README: all listed values are machine-learned estimates of what the stated method would give and should not be cited as calculations or measurements. Some random noise has been added.

Question: For interstitial F next to interstitial Pt in ZrSiO4 (I41/amd), what is the E<sub>b</sub> (positive if bound) for neutral pair from neutral constituents in ML-predicted DFT-HSE06? Answer: 4.7 eV.
For interstitial Ta next to interstitial Ti in diamond cubic Si (Fd-3m), the binding energy (positive if they attract) (between neutral defects) expected from ML-predicted DFT-HSE06 is about 0.81 eV.
Entry for the ruthenium interstitial at the buried interface of a-HfO$_2$-covered Si(100) (remark: an idealized interface; a learned potential made the glass): ML-predicted DFT-r2SCAN segregation energy (dopant energy at the best interface site minus that inside the semiconductor) = -0.80 eV.
The short answer is that the ML-predicted DFT-HSE06 binding energy (positive if they attract) (between neutral defects) for a beryllium substitutional on germanium neighboring a strontium substitutional on germanium in zinc-blende SiGe (ordered alloy structure) is 1.0 eV.
In ML-predicted DFT-HSE06, the pairing energy (neutral defects, > 0 is attractive) associated with the vacancy-H pair (V_{O}–H_{O}) in wurtzite beryllia (P63mc) is 0.68 eV.
As for the Bi-Al pair (Bi(Te)–Al(i)) in ZnTe, the binding energy (positive if they attract) (between neutral defects) with ML-predicted DFT-HSE06 comes out at about 2.59 eV.
Based on ML-predicted DFT-r2SCAN, the bulk-to-interface segregation energy for gallium at a site normally held by Si at the junction of VN (rock salt) and Si(100) (remark: an idealized interface) is estimated at about -0.8 eV.
As for Rh(001)/rutile-type IrO$_2$(100) with 4.7e14 carbon atoms per square centimetre between film and substrate (remark: not checked against measurements), the relaxed adhesion energy (work per area to split the interface, minimized over which surface keeps the impurity) with ML-predicted DFT-r2SCAN comes out at 1.58 J/m^2.
The predicted binding energy (positive if they attract) (between neutral defects) for Sc_i–H_S in zinc-blende ZnS (F-43m, #216), using ML-predicted DFT-HSE06, is 2.85 eV.
The ML-predicted DFT-HSE06 prediction for the binding energy (positive if they attract) (between neutral defects) of the lanthanum–fluorine complex (La_{Sn}–Fᵢ) in α-SnO (P4/nmm, No. 129) is about 2.0 eV.
For gallium replacing boron adjacent to vanadium replacing boron in zinc blende BN, the E<sub>b</sub> (neutral pair from neutral constituents, isolated defects minus complex) at the ML-predicted DFT-HSE06 level of theory is 0.97 eV.
The relaxed interfacial work of separation obtained with ML-predicted DFT-r2SCAN for an overlayer of W(110) on rhombohedral perovskite-type LaAlO$_3$(11$\bar{2}$0) with a sheet density of 1.4e15 phosphorus atoms per cm² at the buried interface (remark: not checked against measurements) is 0.4 J/m^2.
Within ML-predicted DFT-r2SCAN, the interfacial segregation energy (energy at the preferred interface site, taking the semiconductor interior as zero) for an interface between CoAl and Si(100) containing tellurium on the Si sublattice (remark: an idealized interface) comes to -1.13 eV.
ML-predicted DFT-HSE06 binding energy (positive if they attract) (between neutral defects) for Cu at an interstitial site next to W at an interstitial site in hexagonal La2O3: 0.9 eV.
